Estimated by a model fitted to DFT

wurtzite GaN (space group P63mc), S_N substitutional defect adjacent to the Ga vacancy
functional: surrogate HSE06
fixed-charge binding energy (q = 0): 2.24 eV

cubic Y2O3 (space group Ia-3), P on Y's site next to interstitial Ni
functional: estimated HSE06
binding energy of the neutral pair: 1.39 eV